formula & symmetry & functional & predicted band gap [eV] \\
\hline
GaAsO3 & Pnma & ML-r2SCAN+U & 3.08 \\
Au5PtCa6 & Cmmm & ML-DFT (r2SCAN) & 0.00 \\
Rh9V2Zn & P4/mmm & ML-DFT (r2SCAN) & 0.00 \\
ZnLa4C2S & P-6m2 & ML-DFT (r2SCAN) & 0.00 \\
AgPtY2 & Pmc2_1 & ML-DFT (r2SCAN) & 0.00 \\
Pb2LiK3O6 & C2/m & ML-DFT (r2SCAN) & 1.90 \\
Rh4Cs & I4/mmm & ML-r2SCAN+rVV10 & 0.00 \\
SrMnS2 & P-4m2 & ML-DFT (r2SCAN) & 2.17 \\
Pb3C2 & P4/mmm & ML-DFT (r2SCAN) & 0.00 \\
Ga2SrSb2 & R-3m & ML-r2SCAN+rVV10 & 0.00 \\
TiScLi2S4 & P2/m & ML-r2SCAN+rVV10 & 0.00 \\
double perovskite Ba2LiIO6 & - & ML-DFT (r2SCAN) & 3.05 \\